Estimates for ideal, clean interfaces

Calculations on a ZrTe(10-10)/Sc5Si3(10-10) junction with estimated r2SCAN+rVV10 yield a W_sep of 1.59 J m-2.

Calculations on a tetragonal HfO2(001)/Y2Ge2O7(001) junction with estimated r2SCAN+rVV10 yield a W_sep of 1.85 J m-2.

Calculations on R-3m NaHoS2(10-14) on I4/mmm Rb2CaH4(001) with estimated r2SCAN+rVV10 yield a W_sep of 0.3 J m-2.

With estimated r2SCAN+rVV10, we obtain for a BaMoO4(112)/AgScSe2(10-14) junction a W_sep of 0.53 J m-2.

With estimated r2SCAN+rVV10, we obtain for a SrBi2Ta2O9(100)/AgCl(100) junction a W_sep of 0.8 J m-2.

Calculations on a MoP(10-11)/TiGe2(001) junction with estimated r2SCAN+rVV10 yield a W_sep of 3.53 J m-2.

With estimated r2SCAN+rVV10, we obtain for a Nb5Ge3(110)/WC(10-10) junction a W_sep of 4.51 J m-2.

With estimated r2SCAN+rVV10, we obtain for a HoRh(100)/BaS(100) junction (remark: this method failed a lab check: work of separation) a W_sep of 1.22 J m-2.

With estimated r2SCAN+rVV10, we obtain for a Pd(110)/LaGaO3(100) junction (remark: this method failed a lab check: work of separation) a W_sep of 1.6 J m-2.

Calculations on a rhombohedral Al2O3(0001)/BaTe3(101) junction with estimated r2SCAN+rVV10 yield a W_sep of 1.08 J m-2.

With estimated r2SCAN+rVV10, we obtain for a PrOI(001)/Cu2CdSnTe4(001) junction a W_sep of 0.19 J m-2.

Calculations on a Cu(111)/LaRh2(111) junction with estimated r2SCAN+rVV10 yield a W_sep of 2.6 J m-2.

Calculations on a MgB9N(10-11)/ZnO(10-10) junction with estimated r2SCAN+rVV10 yield a W_sep of 2.46 J m-2.

With estimated r2SCAN+rVV10, we obtain for a Nb3Au(100)/VTc(111) junction a W_sep of 5.03 J m-2.

Calculations on a ScAl3(100)/BiSe2(100) junction with estimated r2SCAN+rVV10 (remark: this method failed a lab check: work of separation) yield a W_sep of 1.91 J m-2.

With estimated r2SCAN+rVV10, we obtain for a Bi(01-12)/CaWO4(101) junction (remark: this method failed a lab check: work of separation) a W_sep of 0.31 J m-2.